{"formula": "Sc₄O₅(001) slab", "sg": "P4₂/nmc, tetragonal", "xc": "ML-r2SCAN", "adsorption energy of F by r2SCAN [eV]": -3.30}
{"formula": "Ba₆Bi₂Te₃O₁₈", "sg": "Immm, orthorhombic", "xc": "ML-r2SCAN", "remark": "without LO-TO splitting", "highest zone-center phonon frequency [cm-1]": 744}
{"formula": "Ta₂Ru₃Zn₂", "sg": "I4/mmm, tetragonal", "xc": "ML-r2SCAN", "plasma frequency [eV]": 2.60}
{"formula": "CaMg3AlGeN5", "sg": "P21/c", "case": "N vacancy", "xc": "ML-DD-RSH-CAM", "remark": "further charges may be stable", "transition level above valence band (0/-1) [eV]": 4.12}
{"formula": "CsAgO(101) [I4/m]/Sr₂Ge(001) [Pnma] interface", "xc": "ML-r2SCAN+rVV10 with HSE06 band edges", "valence offset (film less substrate) [eV]": -2.64}
{"formula": "RbHo2Ag3Te5", "sg": "Cmcm", "case": "at 300 K", "xc": "ML-r2SCAN+rVV10", "isotopically pure lattice thermal conductivity [W/(m K)]": 0.65}
{"formula": "amorphous Ba37Co33Ta30 oxide", "xc": "ML-r2SCAN with HSE06's shift", "remark": "a learned potential made the glass; this method failed a lab check", "estimated Tauc gap [eV]": 4.46}
{"formula": "Ti₃AlC₂(0001) [P6₃/mmc] contact on MoSe₃(001) [P4/nmm]", "xc": "ML-r2SCAN+rVV10 with HSE06 band edges", "remark": "this method failed a lab check", "electron barrier [eV]": -0.05}
{"formula": "Hg8P2Se7", "sg": "P2221", "case": "Se vacancy", "xc": "ML-r2SCAN with HSE06 band edges", "remark": "further charges may be stable", "transition level above valence band (0/-1) [eV]": 0.75}
{"formula": "amorphous Si₀.₅₉Y₀.₂₆B₀.₁₅O₁.₇₉", "xc": "ML-r2SCAN+rVV10", "remark": "a learned potential made the glass", "density [g/cm³]": 3.08}
{"formula": "TbHg(110) [Pm3̄m] contact on BPO₄(100) [I4̄]", "xc": "ML-r2SCAN+rVV10 with HSE06 band edges", "remark": "this method failed a lab check; 4f levels left out", "electron barrier [eV]": 2.71}
{"formula": "ZnAlRhO4", "sg": "P4122", "xc": "ML-r2SCAN", "bulk modulus [GPa]": 209}
{"formula": "Li₂In₃Si₂Sb", "sg": "Imm2, orthorhombic", "xc": "ML-r2SCAN and r2SCAN+rVV10", "static dielectric constant": 22.4}
{"formula": "Ba₅Ga₂O₄", "sg": "Cmce, orthorhombic", "xc": "ML-r2SCAN", "plasma frequency [eV]": 1.76}
{"formula": "CuBiS3", "sg": "R-3", "xc": "ML-r2SCAN+rVV10", "hole mass [m_e]": 0.96}
{"formula": "BaCuPuS₃", "sg": "Cmcm, orthorhombic", "case": "Cu vacancy (Va_Cu) diffusion, ion charge: 1, path: the easiest", "xc": "ML-r2SCAN+rVV10 on a learned potential's paths", "migration barrier [eV]": 1.48}
{"formula": "TiN(001) on HfO₂(001) (baddeleyite type)", "xc": "ML-r2SCAN+rVV10 with HSE06 band edges", "electron barrier [eV]": 1.23}
{"formula": "CaReO₄Cl", "sg": "C2/m, monoclinic", "xc": "ML-r2SCAN", "bulk modulus [GPa]": 36.2}
{"formula": "W(110) on LaScO3(100) (orthorhombic perovskite structure)", "xc": "ML-r2SCAN+rVV10 with HSE06 band edges", "electron barrier [eV]": 1.74}
{"formula": "amorphous Ge0.8Ga0.2O1.9 on GaN", "xc": "ML-r2SCAN with hybrid band edges", "remark": "a learned potential made the glass; this method failed a lab check", "electron barrier [eV]": 0.88}
{"formula": "Ca₃BiN", "sg": "P6₃/mmc, hexagonal", "xc": "ML-r2SCAN", "electronic permittivity": 9.6}
{"formula": "ZrNCl monolayer on a ZrSiTe electrode", "xc": "ML-r2SCAN+rVV10 with HSE06 band edges", "remark": "this method failed a lab check", "electron barrier [eV]": 0.34}
{"formula": "NaSrHgBi", "sg": "P4/nmm, tetragonal", "xc": "ML-r2SCAN+rVV10", "hole mass [m_e]": 0.201}
{"formula": "amorphous SiO2/HfO2 with an oxide layer of 75% La and 25% Sc", "xc": "ML-r2SCAN", "remark": "a learned potential made the glass; this method failed a lab check; the HfO2 is largely crystalline", "threshold shift [V]": -0.540}